* barium zirconate in Pm-3m, #221, barium diffusion via vacancies, ion charge: 2, path: the easiest: ML-r²SCAN on a learned potential's paths migration barrier 4.32 eV